crystal, space group, case, theory, specific surface energy [J/m²]
Y6Co2Ir, #12, (3 1 0)-oriented surface, ML-PBEsol, 1.06
BiLaO2, #194, (11-22)-oriented surface, ML-r²SCAN, 0.62
Ru2As, P-62m, (11-20) surface, ML-r²SCAN, 1.59
Lu2Pd8Si, #38, (0 3 1)-oriented surface, ML-r²SCAN, 1.57
Bi2PdPtS6, Ibca, (111) surface, ML-r2SCAN+rVV10, 0.55
Y2SbO5, #1, (1 0 0)-oriented surface, ML-r2SCAN+rVV10, 0.94
NbIBr2H, #71, (1 1 0)-oriented surface, ML-r2SCAN+rVV10, 0.16
CsSc3Te4, #194, (10-13)-oriented surface, ML-r²SCAN, 0.42